In place of calculations or measurements, all entries below give a machine-learned model's estimate of what the named method would yield. Some random noise has been added.

For a complex of the W_i defect and the Cr_Si substitutional defect at nearest-neighbour separation in SiGe, ordered as zinc blende (the real alloy is random), the ML-estimated HSE06 neutral-pair binding energy is 2.5 eV.
Going by ML-estimated HSE06, the neutral-state binding energy for the nearest-neighbour configuration of one Ta atom in place of a host Si atom and Ga substituting for Ge in SiGe, ordered as zinc blende (the real alloy is random) should be 0.9 eV.
Note that the ML-estimated HSE06 incremental binding energy (separate cluster and interstitial minus the combined complex, all neutral) for the complex formed when interstitial O joins the dopant-decorated vacancy PV in Ge is 1.81 eV.
What does ML-estimated HSE06 give for the pair binding energy of Ru occupying one Ge site as a nearest neighbour of one Bi atom in place of a host Ge atom in SiGe, ordered as zinc blende (the real alloy is random) (remark: all defects neutral)? 1.2 eV.
For reference, the ML-estimated HSE06 neutral-pair binding energy (positive when the pair is more stable than its separate neutral parts) for the first-neighbour pair formed by the Zn_Ge substitutional defect and F at a site normally held by Si in SiGe is 1.6 eV.
The ML-estimated HSE06 total binding energy (fully separated minus clustered, neutral charge states throughout) for a complex of one vacancy and one In and three Ga on adjoining lattice sites in silicon is 5.9 eV.
With exchange and correlation described by ML-estimated HSE06, the pair stabilization energy (energy saved by combining two neutral defects into a neutral complex) for Co at an interstitial site adjacent to the N_i defect in germanium is about 1.88 eV.
For the Co_i defect attached to a vacant site bordered by two In in substitutional positions in silicon, we find the ML-estimated HSE06 trap binding energy (last interstitial only, all species neutral, positive if trapped) to be about 2.08 eV.
The ML-estimated HSE06 value of the pair binding energy (energy of the isolated neutral defects minus that of the neutral pair) for SiGe containing Se occupying one Ge site and Pt substituting for Ge as nearest neighbours is about 1.7 eV.
The short answer is that the ML-estimated HSE06 binding energy (cost of moving the two defects far apart, all species neutral) for Re substituting for Ge adjacent to a substitutional Re atom in germanium is 1.6 eV.
For the vacancy-centred GeS3V cluster in silicon, the total complex binding energy (summed formation energies of the neutral constituents minus that of the neutral cluster) expected from ML-estimated HSE06 is 8.75 eV.
With ML-estimated HSE06, the defect-defect binding energy for an interstitial Mn atom and the Cr-on-Si substitution in adjacent positions in the SiGe, ordered as zinc blende (the real alloy is random) lattice (remark: all defects neutral) is about 2.4 eV.
With the ML-estimated HSE06 functional, the pair dissociation energy (energy needed to split the neutral pair into isolated neutral defects) for a complex of the F_i defect and Cd on the Si sublattice at nearest-neighbour separation in silicon works out to about 1.7 eV.
The entry for a dopant-vacancy complex of composition C3V in germanium with a single Hf interstitial attached records the ML-estimated HSE06 attachment energy (one extra neutral interstitial joining a neutral cluster, positive if bound) as 6.59 eV.
Result for substitutional In on the Si site next to an extra F atom between lattice sites in SiGe (F-43m), ML-estimated HSE06 level, complex binding energy (sum of the two neutral formation energies minus that of the neutral pair): about 0.8 eV.
Note on a vacancy decorated with one B and two C on adjacent substitutional sites in Si (Fd-3m) (remark: all defects neutral): total binding energy with ML-estimated HSE06 is 1.47 eV.
Here the overall cluster binding energy (all species neutral, positive when more stable than the fully separated parts) for a dopant-vacancy complex of composition C2Se2V in Ge is given by ML-estimated HSE06 as about 5.3 eV.
Note that the ML-estimated HSE06 interstitial trapping energy for Cu at an interstitial site held at a vacant site bordered by two Se in substitutional positions in germanium (remark: all defects neutral) is 2.8 eV.
